Surrogate-model predictions

crystal	method	remark	work of separation [J/m²]
NiMnSb(111) [F-43m]/BaB2O4(11-20) [R3c]	ML-r2SCAN+rVV10	this method failed a lab check: work of separation	1.1
P63/mmc Tm(0001) on P63/mcm Nb5N6(0001)	ML-r2SCAN+rVV10	-	3.3
BiGaO3(100) [Pcca]/MgSiN2(010) [Pna2_1]	ML-r2SCAN+rVV10	-	2
Pb(001) on top of V2C(110) (ζ-Fe2N structure)	ML-r2SCAN+rVV10	this method has passed no lab check, and failed one on pairs that react	2.1